# Approximate values from a learned model for possibly hypothetical materials

With ML-r2SCAN with HSE06's shift, we obtain for amorphous Si91La9 oxynitride with 25% N (remark: a learned potential made the glass; this method failed a lab check) a predicted Tauc gap of 5.46 eV.
With ML-DFT (r2SCAN), we obtain for tetragonal Pd₉AuTe₂ (P4/mmm) a plasma frequency of 3.07 eV.
Calculations on rhombohedral Rh₂S₃ (R-3c) with ML-PBE0 yield an electronic permittivity of 16.3.
With an ML model of the study of adsorption in HSE06 (starting from r2SCAN's structures), we obtain for the tetragonal ScTiN₂ (100) surface (I4₁/amd) an adsorption energy of H by HSE06 of 0.31 eV.
Calculations on the triclinic AlPd₇Ti₈ (-111) surface (P-1) with an ML model of the study of adsorption in HSE06+D4 (starting from r2SCAN's structures) yield an adsorption energy of H by HSE06+D4 of -1.13 eV.
Calculations on a native Al interstitial in monoclinic BaAl₄O₇ (C2/c) with ML-r2SCAN with HSE06 band edges (remark: further charges may be stable) yield a transition level above valence band (+1/0) of 5.36 eV.
Calculations on CuZn(110)/1L MoS₂ with ML-r2SCAN+rVV10 with HSE06 band edges (remark: this method failed a lab check) yield an electron barrier of 0.47 eV.
With ML-DFT (r2SCAN), we obtain for amorphous Si75Ta18Mn7 oxynitride with 30% N (remark: a learned potential made the glass) a formation energy of -2.23 eV/atom.